Output of a DFT surrogate for known or invented materials.

ML-r2SCAN run on crystalline Ag3VN4 deposited on a-Al2O3 (remark: a learned potential made the glass) finished: unrelaxed work of separation = 1.30 J/m2
ML-r2SCAN run on amorphous Si27Se19Hf54 (remark: a learned potential made the glass) finished: static k value = 17.4
an ML model of a dielectric-dependent hybrid + spin-orbit coupling run on interface of La0.5Bi0.5Ga0.75Sc0.25O3 with BaTixGe1−xO3 (x = 0.75), (001) orientation, at the in-plane lattice constant of KTaO3 (remark: this method failed a lab check) finished: valence band offset Ev(La0.5Bi0.5Ga0.75Sc0.25O3) − Ev(BaTi0.75Ge0.25O3) = 0.68 eV
ML-r2SCAN+U run on monoclinic CaCuFeF7 (space group P21/c) (remark: without LO-TO splitting) finished: maximum zone-center phonon frequency (no LO-TO splitting) = 601 cm-1
ML-r2SCAN+rVV10 run on amorphous Zn43Si32Ga13W12 oxide (remark: a learned potential made the glass) finished: Young's modulus E = 69 GPa
ML-LDA run on Al7Ir14C2O (space group P-3m1), (11-20) surface finished: WF = 5.21 eV
ML-r2SCAN+rVV10 run on melt-quenched amorphous La0.94Al0.06O1.5 (remark: a learned potential made the glass) finished: energy of formation ΔEf = -3.64 eV/atom
ML-r2SCAN run on monoclinic CsCu3TiS4 (space group P21/m), neutral vacant Ti site, Ti-rich finished: formation energy = 5.83 eV